Estimated by a model fitted to DFT

[surrogate HSE06] monoclinic HfO2 in P21/c, As_O-Ca_Hf pair (remark: shallow levels aren't counted): +1/0 thermodynamic level (from VBM) = 2.68 eV